1. orthorhombic VCrO4(010) surface in Cmcm, #63, from the bulk band edges: ML-r²SCAN ionization energy 8.17 eV
2. WMo2Te6 in Cm: ML-r2SCAN+rVV10 formation energy from the elements -0.25 eV/atom
3. C2/c BiVO4(110) on P-4m2 AlInAs2(100) [zincblende (110)]: ML-r2SCAN+rVV10 with HSE06 band edges valence-band offset (BiVO4 minus AlInAs2) -2.41 eV
4. orthorhombic NbAgRb2Te4 in Fddd, #70, fluorine substitutional on tellurium: ML-r2SCAN+rVV10 with HSE06 band edges (remark: further charges may be stable) (0/-) acceptor level above the valence band 1.65 eV
5. glassy Sn–Ge–Ga–O (20.2 at.% Sn, 8.6 at.% Ge, 5.5 at.% Ga and 65.8 at.% O): ML-r2SCAN+rVV10 (remark: a learned potential made the glass) density ρ 5.87 g/cm3
6. monoclinic GaZn11Mg in C2/m, #12: ML-r²SCAN incompressibility 80 GPa
7. hexagonal Zn2AgMg3Y3 in P-62m, #189: ML-r²SCAN incompressibility 59 GPa
8. trigonal Zn2MgLaSi2 in P-3m1, #164: ML-r²SCAN G-modulus 42.1 GPa
9. amorphous As45Ge4Te51: ML-r2SCAN+rVV10 (remark: a learned potential made the glass) density ρ 5.31 g/cm3
10. monoclinic P2AsSe2 in C2/m, #12: ML-G0W0 with spin-orbit coupling predicted bandgap energy 0.63 eV
11. orthorhombic InS in Pnnm, #58, chlorine substitutional on sulfur: an ML model of the study of a defect (r2SCAN, against HSE06's band edges) (remark: further charges may be stable) defect formation energy at mid-gap under the most favorable growth conditions 0.11 eV
12. F-43m CuBr(110) on R-3m Bi2Se3(0001): ML-r2SCAN+rVV10 (remark: this method failed a lab check) work of separation W_sep 0.20 J/m²
13. monolayer HfSe2 on a NbS2 electrode: ML-r2SCAN+rVV10 unrelaxed W_sep 0.27 J/m²
14. glassy In–Bi–O (21.6 at.% In, 18.4 at.% Bi and 60 at.% O): ML-r²SCAN (remark: a learned potential made the glass) zero-frequency dielectric constant 20.9
15. trigonal Sc3N2 in P-3m1, #164: ML-r²SCAN predicted bandgap energy 0.00 eV
16. orthorhombic NiUGe(100) surface in Pnma, #62: ML-r²SCAN electron work function 3.15 eV